Task: estimate the ML-r²SCAN result for Cd₂Nb₂O₇ [P1].
Answer: highest longitudinal-optic (LO) polar mode frequency 892 cm^-1

Task: estimate the ML-r2SCAN and HSE06 result for Ga₂Be₂GeO₇ [P-42₁m].
Answer: highest longitudinal-optic (LO) polar mode frequency 1057 cm^-1

Task: estimate the ML-r2SCAN+U and HSE06 result for Ba₂ScWO₆ [P2₁/c].
Answer: highest longitudinal-optic (LO) polar mode frequency 747 cm^-1

Q: What does ML-r²SCAN give for Cu₃AuF₈ [P-1]?
A: The highest longitudinal-optic (LO) polar mode frequency is 603 cm^-1.

Q: What does ML-r2SCAN and r2SCAN+rVV10 give for MoO₂F₂ [Cmcm]?
A: The highest longitudinal-optic (LO) polar mode frequency is 1039 cm^-1.

Q: What does ML-r²SCAN give for orthorhombic antiperovskite Ba₃GeO?
A: The highest longitudinal-optic (LO) polar mode frequency is 301 cm^-1.

Q: What does ML-r²SCAN give for Sr₂GaN₂F [Pnma]?
A: The highest longitudinal-optic (LO) polar mode frequency is 671 cm^-1.

Q: What does ML-r2SCAN+U and HSE06 give for CoOF [Pbcn]?
A: The highest longitudinal-optic (LO) polar mode frequency is 769 cm^-1.

Q: What does ML-r2SCAN and r2SCAN+rVV10 give for RbY(SO₃)Cl₂ [C2/m]?
A: The highest longitudinal-optic (LO) polar mode frequency is 1126 cm^-1.

Task: estimate the ML-r2SCAN+U and HSE06 result for Fe₂VF₉ [P-3m1].
Answer: highest longitudinal-optic (LO) polar mode frequency 706 cm^-1

Q: What does ML-r²SCAN give for GaAuO₃ [P6₃/mmc]?
A: The highest longitudinal-optic (LO) polar mode frequency is 708 cm^-1.

Task: estimate the ML-r2SCAN+U and HSE06 result for Mg₂O₄Br [Cc].
Answer: highest longitudinal-optic (LO) polar mode frequency 889 cm^-1